Surrogate-model predictions

compound & system & method & remark & result \\
\hline
α-Al2O3 & Si on Al's site next to interstitial K & ML-HSE06 & shallow levels aren't counted & thermodynamic 0/-2 level above the valence band 7.27 eV \\
monoclinic HfO2 & complex of substitutional S on the O site and an extra Co atom between lattice sites at nearest-neighbour separation & ML-estimated HSE06 & shallow levels aren't counted & thermodynamic charge transition level (+7/+6) from the valence band 0.73 eV \\